tetragonal BCu3N2Se6 (I-42d, #122)
functional: ML-r2SCAN meta-GGA
static permittivity: 13

trigonal platinum(IV) selenide (PtSe2) (P-3m1, #164), Se vacancy (Vac_Se) diffusion, path: the easiest
functional: ML-r²SCAN+rVV10 on a learned potential's paths
migration barrier: 2.0 eV

orthorhombic Bi3O7Sb (Pnnm, #58)
functional: ML-r2SCAN meta-GGA
mean electron mass: 0.6 electron masses

BaSiB2Se6 (P1)
functional: ML-r²SCAN+rVV10
shear modulus: 28 GPa

rhombohedral potassium lithium selenide K3LiSe2 (R-3c, #167)
functional: ML-r²SCAN and r²SCAN+rVV10
electronic permittivity: 3.3

Cu(001) on top of CaTiO3(001)
functional: ML-r²SCAN+rVV10
remark: this method failed a lab check
work of separation: 1.0 J/m²

Ta5RuSb2 (I4/mcm), (310) surface
functional: ML-r2SCAN meta-GGA
surface energy: 1.8 J/m²

trigonal Ag6Na4O15Si3Ti2 (P-31c, #163), at 300 K
functional: ML-r2SCAN meta-GGA
isotopically pure lattice thermal conductivity: 1.5 W/(m K)

tetragonal CoPt(001) contact to tetragonal SrMoO4(001)
functional: ML-r²SCAN+rVV10 with HSE06 band edges
remark: this method failed a lab check
electron barrier: 0.8 eV

ZrTiO4 (C2/c), (010) surface
functional: ML-r2SCAN meta-GGA
ionization potential: 8.1 eV

triclinic nickel molybdenum nitride Ni3Mo2N4 (P-1, #2)
functional: ML-r2SCAN meta-GGA
plasma energy in r2SCAN: 2.1 eV

YInO3/LaAl0.5Sc0.5O3 heterostructure, (001) orientation, at the in-plane lattice constant of SrGeO3
functional: an ML model of a dielectric-dependent hybrid with spin–orbit coupling
remark: this method failed a lab check
hole barrier from the first layer into the second: 0.3 eV

LaSi on GaN(000-1)
functional: ML-r²SCAN with HSE06 band edges
remark: this method failed a lab check
electron barrier: 0.9 eV

hexagonal MoTe2(0001) covered by tetragonal ScPO4(110)
functional: ML-r²SCAN+rVV10 with HSE06 band edges
valence offset (film less substrate): -4.3 eV

orthorhombic Fe4S9Sb2 (Pbam, #55), (111) surface
functional: an ML model of the study of adsorption in HSE06+D4 (starting from r²SCAN's structures)
adsorption energy of H by HSE06+D4: -0.4 eV

triclinic As4AuCSeSi (P-1, #2)
functional: ML-r2SCAN meta-GGA
electronic permittivity by r2SCAN: 10